Task: estimate the ML-PBEsol result for YCe2Rh2 (I4/mmm, tetragonal).
Answer: predicted band gap 0.00 eV

Q: What does ML-r2SCAN+rVV10 give for La12ErGe4BiSe6 (P4mm, tetragonal)?
A: The shear modulus is 37.2 GPa.